Surrogate-model predictions for real and hypothetical materials

Calculations on CdTe(001) with a Nb5Sb4 overlayer with ML-r2SCAN with HSE06 band edges (remark: this method failed a lab check) yield an electron barrier of 0.49 eV.

With ML-r2SCAN+rVV10, we obtain for orthorhombic Y2ZrGeSe6 (Pnnm, #58) an electron effective mass of 0.71 m_e.